Rough figures, taken from calculations and perturbed at random

Compound & System & Functional & Remark & Pairing energy (Fermi level at the host's own trapped hole's level, energy released on pairing) [eV] \\
\hline
m-zirconium dioxide & substitutional calcium on the zirconium site paired with fluorine in an interstitial position & approximate HSE06 & Ca_Zr–F_i(-1) can rearrange into a lower defect; the host may rearrange around Ca_Zr–F_i(-1); Ca_Zr–F_i can rearrange into a lower defect; the host may rearrange around Ca_Zr(0); F_i(+1) can rearrange into a lower defect; F_i can rearrange into a lower defect & 0.63 \\